La2InGa (Amm2) / ML-r2SCAN meta-GGA / interband ε_2 at 2 eV 19
NaN (Cmme) / ML-r2SCAN meta-GGA / interband ε_2 at 2 eV 2.0
TiMg₈ (I4/mmm) / ML-r2SCAN meta-GGA / interband ε_2 at 2 eV 24
Zr6AlFe6SiRh (I4/mmm) / ML-r2SCAN meta-GGA / interband ε_2 at 2 eV 22
VCrCo₂ (P4/mmm) / ML-r2SCAN meta-GGA / interband ε_2 at 2 eV 34
Zr₂MoPd (P4/mmm) / ML-r2SCAN meta-GGA / interband ε_2 at 2 eV 25
Sc₄GaPN₂ (P-6m2) / ML-r2SCAN meta-GGA / interband ε_2 at 2 eV 11
Mg₃PdPt₂Bi₃ (P-62m) / ML-r2SCAN meta-GGA / interband ε_2 at 2 eV 21
Zr₂Ni₂Cu (P3m1) / ML-r2SCAN meta-GGA / interband ε_2 at 2 eV 21
PdFeNi₂ (P4/mmm) / ML-r2SCAN meta-GGA / interband ε_2 at 2 eV 27
TaRhPt₄ (C2/m) / ML-r2SCAN meta-GGA / interband ε_2 at 2 eV 28
CaRuRhP₂ (Pm) / ML-r2SCAN meta-GGA / interband ε_2 at 2 eV 17
Ti₅WPt₄ (P4/mmm) / ML-r2SCAN meta-GGA / interband ε_2 at 2 eV 21
LaIrO (C2/m) / ML-r2SCAN meta-GGA / interband ε_2 at 2 eV 12
Co₂AlSi (P4/mmm) / ML-r2SCAN meta-GGA / interband ε_2 at 2 eV 9
Y2Al4P5 (F-43m) / ML-r2SCAN meta-GGA / interband ε_2 at 2 eV 3.3